crystal; symmetry; case; theory; remark; result
amorphous aluminum barium silicon zinc oxide (Al0.49Ba0.25Si0.16Zn0.1O1.405); -; -; ML-r2SCAN+rVV10; a learned potential made the glass; mass density ρm 3.8 g/cm³
GaAs0.5P0.25Sb0.25/GaP0.25Sb0.75 heterostructure grown on ZnSe(110); -; -; ML-HSE06 with spin–orbit coupling; this method failed a lab check; CBO (second layer relative to the first layer) -0.1 eV
amorphous Ge47In11Se42; -; -; ML-r2SCAN+rVV10; a learned potential made the glass; mass density ρm 5.1 g/cm³
V2ZrO6; Pmc21; -; ML-r2SCAN+U; -; G 96 GPa
Fm-3m TiN(100) on Amm2 SrNb6O16(010); -; -; ML-r2SCAN+rVV10 with HSE06 band edges; this method failed a lab check; electron barrier height 0.1 eV
AgTaO3/YLuO3 heterostructure grown on SrTiO3(001); -; -; an ML model of a dielectric-dependent hybrid with spin–orbit coupling; this method failed a lab check; VBO (first layer relative to the second layer) 0.2 eV
NaHf2N3; P-3m1; Va_N^{0} center, N-rich regime; ML-DFT-r2SCAN; -; formation energy 4.3 eV
amorphous silicon titanium magnesium oxide (Si0.7Ti0.18Mg0.12O1.88); -; -; ML-DFT-r2SCAN; a learned potential made the glass; ΔE_form -2.9 eV per atom
KNbO3/La0.5Bi0.5Al0.25Sc0.75O3 heterostructure grown on AgNbO3(001); -; -; an ML model of a dielectric-dependent hybrid with spin–orbit coupling; this method failed a lab check; VBO (first layer relative to the second layer) -0.9 eV
Hf2Zr6TiO18; Pca21; -; ML-DFT-r2SCAN; -; G 78 GPa
a-La23.5Si11.7Sr5.3O50.6N8.9; -; -; ML-DFT-HSE06; a learned potential made the glass; estimated bandgap with tail states 4.1 eV
Ce(111) on a LaAlO3(10−14) (rhombohedral perovskite type) substrate; -; -; ML-r2SCAN+rVV10; this method failed a lab check; work of interfacial separation per unit area 1.7 J/m2